These calculated values have been blurred a little, so none is exact

Calculations on Mg replacing a Hf atom in polar orthorhombic HfO2 with approximate HSE06 (remark: the host may rearrange around Mg_Hf(0)) yield a thermodynamic charge transition level (0/-2) from the valence band of 0.67 eV.
With approximate HSE06, we obtain for a Si atom at an interstitial site beside substitutional Sb on the Si sublattice in silicon (remark: Sb_Si–Si_i(+1) is lower with its parts further apart) a thermodynamic +2/+1 level above the valence band of 0.43 eV.
Calculations on the B-on-Mg substitution and the B_Mg substitutional defect on neighbouring sites in periclase (MgO) with approximate HSE06 yield a 0/-1 ionization level above the VBM of 5.88 eV.
With approximate HSE06, we obtain for the Sn_In-V_In complex in zinc-blende InP (remark: Sn_In–v_In can rearrange into a lower defect) a -1/-2 ionization level above the VBM of 0.75 eV.
With approximate HSE06, we obtain for a nearest-neighbor pair of the O vacancy and Ga at an Al site in theta-Al2O3 in C2/m a ε(-1/-2) above the valence band maximum of 6.45 eV.
Calculations on a complex of one F atom in place of a host O atom and Hf substituting for Si at nearest-neighbour separation in α-quartz SiO2 with approximate HSE06 yield a location of ε(+1/-1) above the valence band edge of 5.26 eV.
Calculations on Mg on Al's site in rhombohedral LaAlO3 in R-3c with approximate HSE06 yield a location of ε(0/-1) above the valence band edge of 0.3 eV.
Calculations on S replacing an As atom next to a Ga vacancy in zinc-blende GaAs with approximate HSE06 yield a 0/-1 level relative to the VBM of 0.02 eV.
Calculations on the Zn_Al substitutional defect with the Y-on-Al substitution as its nearest neighbour in wurtzite AlN with approximate HSE06 yield a transition level above valence band (0/-1) of 0.97 eV.
Calculations on Li on Ga's site next to P on N's site in wurtzite GaN with approximate HSE06 (remark: Li_Ga–P_N(+4) can rearrange into a lower defect; Li_Ga–P_N(+4) has rearranged away from the named sites; Li_Ga–P_N(+2) can rearrange into a lower defect; Li_Ga–P_N can rearrange into a lower defect) yield a transition level above valence band (+4/+2) of 0.06 eV.
With approximate HSE06, we obtain for the nearest-neighbour configuration of Sn occupying one Ga site and Ca on the Ga sublattice in β-Ga2O3 a location of ε(+1/0) above the valence band edge of 0.36 eV.
Calculations on a carbon interstitial beside substitutional boron on the carbon sublattice in diamond (C) with approximate HSE06 yield a +1/0 thermodynamic level (from VBM) of 0.99 eV.
Calculations on substitutional Al on the B site immediately neighbouring the N vacancy in hexagonal BN with approximate HSE06 yield a E(+1/0) − E_VBM of 2.58 eV.
Calculations on a complex of arsenic in place of one silicon atom and scandium substituting for silicon in 4H-SiC with approximate HSE06 yield a ε(+1/0) − E_V of 0.12 eV.
With approximate HSE06, we obtain for the Ge_Zr-O_i pair in monoclinic ZrO2 an energy of the +1/0 transition above the valence band top of 1.15 eV.